Surrogate-model predictions

1. BaMoO₄(001) [I4₁/a] covered by ScSe(100) [Fm3̄m]: estimated r2SCAN+rVV10 (remark: this method failed a lab check: work of separation) work of separation 1.22 J/m²
2. RbAlF₄(111) [P4/mbm] covered by Mo₃Si(100) [Pm3̄n]: estimated r2SCAN+rVV10 (remark: this method failed a lab check: work of separation) work of separation 0.63 J/m²